Calculated results with some random noise added

Formula & Symmetry & System & Method & Remark & Result \\
\hline
diamond cubic Si & Fd-3m & vacancy of Si next to a vacancy of Si & approximate hybrid DFT (HSE06) & - & (2-/-) thermodynamic transition level above the valence band edge 1.16 eV \\
monoclinic gallium oxide & - & S-Sn pair (S_{O}–Sn_{Ga}) & approximate hybrid DFT (HSE06) & S_O–Sn_Ga(+5) may not be converged & (3+/5+) thermodynamic transition level below the conduction band edge 3.79 eV \\
ferroelectric orthorhombic hafnium oxide & - & Si-Si pair (Si_{Hf}–Si_{Hf}) & approximate hybrid DFT (HSE06) & - & association energy for neutral pair from neutral constituents (positive if bound) 0.96 eV \\
4H-silicon carbide & - & P-O pair (P_{Si}–O_{i}) & approximate hybrid DFT (HSE06) & - & association energy for neutral pair from neutral constituents (positive if bound) 0.83 eV \\
tetragonal germanium dioxide & - & F-vacancy pair (F_{O}–V_{Ge}) & approximate hybrid DFT (HSE06) & F_O–v_Ge(+2) can rearrange into a lower defect; the host may rearrange around F_O–v_Ge(+2); a lower state of F_O–v_Ge(+2) may be missing; F_O–v_Ge(+1) can rearrange into a lower defect; the host may rearrange around F_O–v_Ge(+1); F_O–v_Ge can rearrange into a lower defect & (+/2+) thermodynamic transition level above the valence band edge 0.6 eV \\
alpha-alumina & - & C-C pair (C_{Al}–C_{O}) & approximate hybrid DFT (HSE06) & the host may rearrange around C_Al–C_O(+4); a level of C_Al–C_O may be missing & association energy for C_{Al}^{+} + C_{O}^{3+} → (C_{Al}-C_{O})^{4+} (positive if bound) 2.95 eV \\
α-quartz silica & - & S-H pair (S_{O}–H_{i}) & approximate hybrid DFT (HSE06) & the host may rearrange around S_O–H_i(+2); S_O(+2) may not be converged; the host may rearrange around S_O(+2) & association energy for Fermi level at the valence band maximum (positive if bound) -1.21 eV \\
wurtzite gallium nitride & - & C-In pair (C_{N}–In_{Ga}) & approximate hybrid DFT (HSE06) & - & association energy for neutral pair from neutral constituents (positive if bound) -0.01 eV \\
zinc-blende gallium arsenide & F-43m & Zn-vacancy pair (Zn_{Ga}–V_{Ga}) & approximate hybrid DFT (HSE06) & Zn_Ga–v_Ga(0) can rearrange into a lower defect; the host may rearrange around Zn_Ga–v_Ga(0); Zn_Ga–v_Ga can rearrange into a lower defect; v_Ga can rearrange into a lower defect & association energy for Fermi level at the valence band maximum (positive if bound) 0.77 eV \\
wurtzite AlN & P63mc & C on N's site next to Zr on Al's site & approximate hybrid DFT (HSE06) & - & (+/3+) thermodynamic transition level above the valence band edge -0.1 eV \\
monoclinic ordered Hf0.5Zr0.5O2 & Pc & La-N pair (La_{Zr}–N_{O}), modeled as an ordered alloy & approximate hybrid DFT (HSE06) & - & association energy for neutral pair from neutral constituents (positive if bound) 1.15 eV \\
c-indium oxide & - & Ge-Sn pair (Ge_{In}–Sn_{In}) & approximate hybrid DFT (HSE06) & - & association energy for Ge_{In}^{+} + Sn_{In}^{+} → (Ge_{In}-Sn_{In})^{2+} (positive if bound) -0.14 eV \\
h-BN & P63/mmc & C on B's site next to N on B's site & approximate hybrid DFT (HSE06) & the host may rearrange around N_B(-1) & association energy for C_{B}^{0} + N_{B}^{-} → (C_{B}-N_{B})^{-} (positive if bound) 1.56 eV \\
baddeleyite (zirconia) & - & N-vacancy pair (N_{O}–V_{O}) & approximate hybrid DFT (HSE06) & - & association energy for N_{O}^{-} + V_{O}^{0} → (N_{O}-V_{O})^{-} (positive if bound) 0 eV \\
zircon-type hafnium silicate & I4_1/amd & interstitial Zr diffusion, q = +2 & approximate DFT (r2SCAN) & - & migration energy barrier along the [0 0 1] direction 0.36 eV \\